## Ca2Sc3S6 (C2/m)
ML-r2SCAN results
maximum ρλ over the transport axes: 39 ×10⁻¹⁶ Ω m²

## BeMo (Cmcm)
ML-r2SCAN results
maximum ρλ over the transport axes: 21 ×10⁻¹⁶ Ω m²

## AgBi2CuPd12Rh5 (Pmmm)
ML-r2SCAN results
maximum ρλ over the transport axes: 19 ×10⁻¹⁶ Ω m²

## Mg5Zn6Sn (Cmmm)
ML-r2SCAN results
maximum ρλ over the transport axes: 12 ×10⁻¹⁶ Ω m²

## Ag7As4Ca3 (C2/m)
ML-r2SCAN results
maximum ρλ over the transport axes: 131 ×10⁻¹⁶ Ω m²

## CoHf4NiPt6 (Pmm2)
ML-r2SCAN results
maximum ρλ over the transport axes: 38 ×10⁻¹⁶ Ω m²

## ordered SrMgSn0.5Si0.5 (P-6m2)
ML-r2SCAN results
maximum ρλ over the transport axes: 323 ×10⁻¹⁶ Ω m²

## AgGa8Mg2 (P4/mmm)
ML-r2SCAN results
maximum ρλ over the transport axes: 10 ×10⁻¹⁶ Ω m²

## Ge4Ni7 (P-6m2)
ML-r2SCAN results
maximum ρλ over the transport axes: 16 ×10⁻¹⁶ Ω m²

## CuIn2Rh (Cmme)
ML-r2SCAN results
maximum ρλ over the transport axes: 45 ×10⁻¹⁶ Ω m²

## Cd3HfIn4 (I4/mmm)
ML-r2SCAN results
maximum ρλ over the transport axes: 19 ×10⁻¹⁶ Ω m²

## VPt3Al2 (P4/mmm)
ML-r2SCAN results
maximum ρλ over the transport axes: 25 ×10⁻¹⁶ Ω m²

## MgPd2Sb (Pnma)
ML-r2SCAN results
maximum ρλ over the transport axes: 42 ×10⁻¹⁶ Ω m²

## Mn5CrGe2Se16 (C2/m)
ML-r2SCAN+rVV10 results
maximum ρλ over the transport axes: 114 ×10⁻¹⁶ Ω m²

## Ag3AuSr3 (C2/m)
ML-r2SCAN results
maximum ρλ over the transport axes: 33 ×10⁻¹⁶ Ω m²

## W2Zn6Ga (C2/m)
ML-r2SCAN results
maximum ρλ over the transport axes: 25 ×10⁻¹⁶ Ω m²

## As4La2Pd3Sn (P-4m2)
ML-r2SCAN results
maximum ρλ over the transport axes: 64 ×10⁻¹⁶ Ω m²

## In32Ir16Mg3Sc21 (Imm2)
ML-r2SCAN results
maximum ρλ over the transport axes: 66 ×10⁻¹⁶ Ω m²

## Cu5Ni5Sc3Y3 (Amm2)
ML-r2SCAN results
maximum ρλ over the transport axes: 23 ×10⁻¹⁶ Ω m²

## LaSi3 (Cmcm)
ML-r2SCAN results
maximum ρλ over the transport axes: 57 ×10⁻¹⁶ Ω m²

## CoGaPdTi (I-4m2)
ML-r2SCAN results
maximum ρλ over the transport axes: 57 ×10⁻¹⁶ Ω m²

## Mg2P7Pd12 (P-6)
ML-r2SCAN results
maximum ρλ over the transport axes: 32 ×10⁻¹⁶ Ω m²

## GdMnFe2Al2 (P6/mmm)
ML-r2SCAN results
maximum ρλ over the transport axes: 25 ×10⁻¹⁶ Ω m²

## CuSc3Zn2 (P4/mmm)
ML-r2SCAN results
maximum ρλ over the transport axes: 13 ×10⁻¹⁶ Ω m²

## CaMg3Pt3Rh2 (P-3m1)
ML-r2SCAN results
maximum ρλ over the transport axes: 19 ×10⁻¹⁶ Ω m²

## GaSnSr (P3m1)
ML-r2SCAN results
maximum ρλ over the transport axes: 27 ×10⁻¹⁶ Ω m²

## Ag5Pd2Ti4 (P2/m)
ML-r2SCAN results
maximum ρλ over the transport axes: 38 ×10⁻¹⁶ Ω m²

## Fe4CuZn (P4/mmm)
ML-r2SCAN results
maximum ρλ over the transport axes: 13 ×10⁻¹⁶ Ω m²

## AsHf2S2Si (P-4m2)
ML-r2SCAN results
maximum ρλ over the transport axes: 111 ×10⁻¹⁶ Ω m²

## Al3Cu2 (P4/mbm)
ML-r2SCAN results
maximum ρλ over the transport axes: 15 ×10⁻¹⁶ Ω m²

## Ca2FeRh2 (Immm)
ML-r2SCAN results
maximum ρλ over the transport axes: 37 ×10⁻¹⁶ Ω m²

## LaFe2P (Cmcm)
ML-r2SCAN results
maximum ρλ over the transport axes: 68 ×10⁻¹⁶ Ω m²